Estimates for ideal, clean interfaces

According to estimated r²SCAN+rVV10, Fm-3m GeTe(100) on Pnnm RuP2(010) has a work of separation of 1.23 J m-2.
According to estimated r²SCAN+rVV10, P21/m Ir4Si5(10-1) on Fd-3m C(110) (remark: this method failed a lab check: work of separation) has a work of separation of 3.73 J m-2.
According to estimated r²SCAN+rVV10, barium triselenide (100)/barium telluride (100) has a work of separation of 0.35 J m-2.
At the estimated r²SCAN+rVV10 level, Im-3m Ta(100) on P63/mmc InGaO3(10-12) (remark: this method failed a lab check: work of separation) shows a work of separation of 3.52 J m-2.
At the estimated r²SCAN+rVV10 level, Ti3InN(110)/VNi3(001) shows a work of separation of 4.44 J m-2.
At the estimated r²SCAN+rVV10 level, Ti2GaC(0001)/yttrium tetraboride (110) shows a work of separation of 4.54 J m-2.
At the estimated r²SCAN+rVV10 level, vanadium(110) in contact with rock salt-structured vanadium carbide (110) (remark: this method has passed no lab check, and failed one on pairs that react) shows a work of separation of 6.19 J m-2.
At the estimated r²SCAN+rVV10 level, IrGe(101)/Ta3B2(111) shows a work of separation of 4.5 J m-2.
According to estimated r²SCAN+rVV10, TiGa3(001)/iron monosilicide (100) (remark: this method failed a lab check: work of separation) has a work of separation of 3.74 J m-2.
At the estimated r²SCAN+rVV10 level, Y(0001) on S-ended Ti2SC(0001) (211 MAX structure) (remark: this method has passed no lab check, and failed one on pairs that react) shows a work of separation of 3.51 J m-2.
At the estimated r²SCAN+rVV10 level, gallium(100)/tantalum nitride (10-11) (P-6m2) shows a work of separation of 3.21 J m-2.
According to estimated r²SCAN+rVV10, P213 OsSi(110) on R-3m SrCN2(01-12) has a work of separation of 1.07 J m-2.
At the estimated r²SCAN+rVV10 level, ruthenium(10-10)/Bi2Te2Se(0001) (remark: this method failed a lab check: work of separation) shows a work of separation of 1.97 J m-2.
According to estimated r²SCAN+rVV10, Pm-3m Sr3BiN(110) on Fm-3m KCl(100) has a work of separation of 0.37 J m-2.
At the estimated r²SCAN+rVV10 level, Pm-3m SrHg(110) on P63/mmc Be(0001) shows a work of separation of 1.87 J m-2.
According to estimated r²SCAN+rVV10, SrSn2As2(0001)/fcc cobalt(111) has a work of separation of 1.5 J m-2.
At the estimated r²SCAN+rVV10 level, V2B3(010)/platinum silicide (100) shows a work of separation of 4.09 J m-2.
According to estimated r²SCAN+rVV10, barium peroxide (001)/lead sulfide (100) has a work of separation of 0.41 J m-2.
According to estimated r²SCAN+rVV10, hexagonal cobalt(10-11)/NbRu(101) has a work of separation of 4.98 J m-2.
According to estimated r²SCAN+rVV10, Sr3BiN(110)/CuBSe2(101) has a work of separation of 1.48 J m-2.
At the estimated r²SCAN+rVV10 level, LiPd(10-11)/aluminum tetraoxycarbide (110) (remark: this method failed a lab check: work of separation) shows a work of separation of 1.65 J m-2.
At the estimated r²SCAN+rVV10 level, scandium trialuminide (100)/tungsten monoboride (001) shows a work of separation of 3.42 J m-2.
At the estimated r²SCAN+rVV10 level, CuAu3(111)/dititanium oxide (01-11) shows a work of separation of 2.96 J m-2.
At the estimated r²SCAN+rVV10 level, niobium-germanium(110)/Sr2SnS4(100) (remark: this method failed a lab check: work of separation) shows a work of separation of 2.57 J m-2.